Note: every value here is a machine-learned estimate of the named method's result; none was calculated or measured. Some random noise has been added.

The surrogate r2SCAN prediction for the segregation energy (energy change on moving the dopant from inside the semiconductor to its most stable interface site) of interstitial Ag at the junction of alpha-FeSi2 and Si(001) (remark: an idealized interface) is about -2.3 eV.
The predicted best-site segregation energy (interface minus semiconductor interior) for the C interstitial at the interface of Ge(001) with an overlayer of Pd5B2 (remark: an idealized interface), using surrogate r2SCAN, is -2.4 eV.
Here the segregation energy (energy change on moving the dopant from inside the semiconductor to its most stable interface site) for Ga at a site normally held by Ge at an interface site in the ZrSi2 (C49)/Ge(111) stack (remark: an idealized interface) is given by surrogate r2SCAN as -0.6 eV.
We report the surrogate r2SCAN interface segregation energy for Mg substituting for Si at the interface between TiCu and Si(001) (remark: an idealized interface) as -2.99 eV.
The value we adopt for the surrogate r2SCAN segregation energy of the Er5Si3/SiGe(001) heterointerface hosting an interstitial Ta atom (remark: an idealized interface) is -2.7 eV.
Evaluating the interface segregation energy for the B_i defect placed at the Li (bcc)-on-SiGe(001) interface (remark: an idealized interface) with surrogate r2SCAN gives about -2.78 eV.
Evaluating the dopant segregation energy for the Bi-on-Si substitution at the interface of VN (rock salt) on Si(110) (remark: an idealized interface) with surrogate r2SCAN gives -1.0 eV.
Entry for Ag at an interstitial site at the junction of Tm and SiGe(001) (remark: an idealized interface): surrogate r2SCAN segregation energy per atom (most stable interface position minus a position inside the semiconductor) = -2.69 eV.
Property: segregation energy (best interface site versus semiconductor bulk, negative values favour pile-up); system: the ZrVSi/SiGe(001) interface with Au at an interstitial site (remark: an idealized interface); surrogate r2SCAN value: about -1.5 eV.
We report the surrogate r2SCAN best-site segregation energy for Zn at an interstitial site at the interface of Ge(110) with an overlayer of Mo3Si (A15) (remark: an idealized interface) as -2.0 eV.
Next is Fe at an interstitial site in the interfacial region of amorphous Al2Ti2O7/Si(001) (remark: an idealized interface; a learned potential made the glass), where surrogate r2SCAN puts the best-site segregation energy (interface minus semiconductor interior) at about 0.19 eV.
Estimated segregation energy (dopant energy at the best interface site minus that inside the semiconductor) for the P_Si substitutional defect at the interface of PtZn on Si(001) (remark: an idealized interface) (surrogate r2SCAN): about -1.2 eV.
If surrogate r2SCAN is used for a single S interstitial where Hf5Ga3 meets SiGe(110) (remark: an idealized interface), the resulting segregation energy (minimum dopant energy over interface sites minus its energy within the semiconductor) is -2.6 eV.
If you need the minimum segregation energy (interface minus semiconductor interior, at the most favourable site) for Sb at a site normally held by Si at the FeB4/Si(110) interface (remark: an idealized interface), surrogate r2SCAN gives -0.6 eV.
For a single In atom replacing Si placed at the Zr5Ge3 (Mn5Si3 type)-on-SiGe(110) interface (remark: an idealized interface), the surrogate r2SCAN interface segregation energy (lowest-energy interface site minus semiconductor bulk site) is about -0.8 eV.
Surrogate r2SCAN puts the segregation energy (final minus initial energy as the dopant leaves the semiconductor interior for the best interface site) for Sc5Si3 on Si(111) with an extra Cl atom between lattice sites at the interface (remark: an idealized interface) at -5.89 eV.
